Surrogate-model predictions for known or invented materials (not first-principles results)

When a (101)-oriented surface of ScSb₂I₃ (C2/m) is calculated with ML-r2SCAN+rVV10, the surface energy σ is 0.20 J/m^2.
When a (101)-oriented surface of Sc-Ag-Al compound Sc₃AgAl₃ (Imm2) is calculated with ML-r2SCAN, the surface energy σ is 1.35 J/m^2.
When the (103) surface of Sc2Ga3Cu4O6 (I4/mmm) is calculated with ML-PBEsol, the surface energy σ is 0.99 J/m^2.
We ran ML-r2SCAN+U on the (100) surface of BaMnF4 (Cmc21) and found that its surface energy σ is 0.54 J/m^2.
We ran ML-r2SCAN on a (210)-oriented surface of CuB₃Se₅(SeH) (Pna2₁) and found that its surface energy σ is 0.20 J/m^2.
When a (112̄0)-oriented surface of hafnium titanium indium carbide Hf₃TiIn₂C₂ (P3m1) is calculated with ML-r2SCAN, the surface energy σ is 2.10 J/m^2.
We ran ML-r2SCAN on a (112)-oriented surface of LaAs₂Ge₂ (I4/mmm) and found that its surface energy σ is 0.46 J/m^2.
We ran ML-r2SCAN on a (110)-oriented surface of iron gallium silicide Fe₁₅GaSi₄ (P4/mmm) and found that its surface energy σ is 2.37 J/m^2.